MgN2H6F2 (space group Pnma, No. 62) by ML-r2SCAN and r2SCAN+rVV10 => total (electronic + ionic) dielectric constant 4.81
Mg3CaBaB2Se8 (space group P312, No. 149) by ML-r²SCAN => total (electronic + ionic) dielectric constant 10.3
Rb4B9S9 (space group P-1, No. 2) by ML-r2SCAN and r2SCAN+rVV10 => total (electronic + ionic) dielectric constant 5.53
GeZn3O9 (space group P4/ncc, No. 130) by ML-r2SCAN+U, with HSE06's ε∞ => total (electronic + ionic) dielectric constant 8.0